Estimates for ideal, clean interfaces

Task: estimate the surrogate r²SCAN+rVV10 result for a cobalt disilicide (111) (Fm-3m)/Cu3Al(001) (Pmmn) stack.
Answer: work of separation 2.64 J/m²

Task: estimate the surrogate r²SCAN+rVV10 result for a hafnium oxide (100) (Pca2_1)/Sr4As2O(001) (I4/mmm) stack.
Answer: work of separation 1.37 J/m²

Q: What does surrogate r²SCAN+rVV10 give for the pseudobrookite-type tantalum(V) nitride (011)/potassium(110) interface (remark: this method failed its lab check)?
A: The work of separation is 1.22 J/m².

Q: What does surrogate r²SCAN+rVV10 give for a nickel(II) sulfide (11-20) (R3m)/hafnium(0001) (P6_3/mmc) stack?
A: The work of separation is 3.94 J/m².

Task: estimate the surrogate r²SCAN+rVV10 result for a cobalt digermanide (110) (Cmce)/SrAs(10-10) (P-62m) stack (remark: this method failed a lab check: work of separation).
Answer: work of separation 1.72 J/m²

Task: estimate the surrogate r²SCAN+rVV10 result for I4/mmm La2BiO2(101) on Fdd2 Y3Ge5(001).
Answer: work of separation 1.38 J/m²

Q: What does surrogate r²SCAN+rVV10 give for a dicobalt silicide (101) (Pnma)/silicon(110) (Fd-3m) stack (remark: this method failed a lab check: work of separation)?
A: The work of separation is 3.91 J/m².

Q: What does surrogate r²SCAN+rVV10 give for a LaRu2(110) (Fd-3m)/aluminum arsenide (110) (F-43m) stack (remark: this method failed a lab check: work of separation)?
A: The work of separation is 2.19 J/m².

Task: estimate the surrogate r²SCAN+rVV10 result for a vanadium phosphide (10-10) (P6_3/mmc)/iron platinum (100) (P4/mmm) stack.
Answer: work of separation 3.43 J/m²

Task: estimate the surrogate r²SCAN+rVV10 result for a copper(100) (Fm-3m)/barium hexafluorostannate (01-12) (R-3) stack (remark: this method failed a lab check: work of separation).
Answer: work of separation 0.48 J/m²

Task: estimate the surrogate r²SCAN+rVV10 result for a zirconium digermanide (010) (Cmcm)/ruthenium aluminide (110) (Pm-3m) stack.
Answer: work of separation 3.72 J/m²

Q: What does surrogate r²SCAN+rVV10 give for R-3m Al4C3(0001) on R-3m TlSbTe2(0001)?
A: The work of separation is 0.33 J/m².

Task: estimate the surrogate r²SCAN+rVV10 result for the rock salt-type strontium oxide (001)/nickel(111) interface (remark: this method failed a lab check: a work of adhesion's change between two substrates).
Answer: work of separation 1.13 J/m²

Task: estimate the surrogate r²SCAN+rVV10 result for Pm-3m SrMg(100) on P-3m1 Ti2O(10-10).
Answer: work of separation 2.39 J/m²

Q: What does surrogate r²SCAN+rVV10 give for a ScNi2(110) (Fd-3m)/Mo3Al2C(110) (P4_132) stack?
A: The work of separation is 4.67 J/m².

Q: What does surrogate r²SCAN+rVV10 give for a Pt3Ge(101) (I4/mcm)/manganese aluminum (201) (P4/mmm) stack?
A: The work of separation is 3.76 J/m².